1. Hf2SiO6 (#2): ML-r2SCAN conduction-band effective mass 2.8 m_e
2. Cs7N2O6F3 (P3m1): ML-r2SCAN+rVV10 conduction-band effective mass 8.7 m_e